Output of a DFT surrogate for possibly hypothetical materials

ML-r2SCAN+rVV10 shifted to the HSE06 gap gives TcITe (space group P2_1/m) a photovoltaic efficiency limit of a 0.5 μm film from direct optical transitions of 24 %.
ML-r2SCAN+rVV10 predicts that Sc4BiSb2Br (space group P2/m) has an absorptive part ε_2 of the interband dielectric function averaged from 800 to 2500 nm of 10.